Machine-learning estimates for known or invented materials (not simulated directly).

| formula | method | areal energy density of the interface [J/m^2] |
|---|---|---|
| PdBi$_{2}$ on a CdSe (10$\bar{1}$0) substrate | ML-DFT-r2SCAN | 0.48 |
| Pt3Si on GaP(110) | ML-DFT-r2SCAN | 0.35 |
| V5Si3 on GaN(0001) | ML-DFT-r2SCAN | 2.19 |
| NbB on an InAs (001) substrate | ML-DFT-r2SCAN | 1.48 |